# Output of a DFT surrogate for known or invented materials (not first-principles results)

When CaSbS2F [P4/nmm, No. 129] is calculated with ML-QSGW, the predicted energy band gap is 0.8 eV.
When Rb2BeGeTe4 [Cc, No. 9] is calculated with ML-HSE06 hybrid DFT, the predicted energy band gap is 1.3 eV.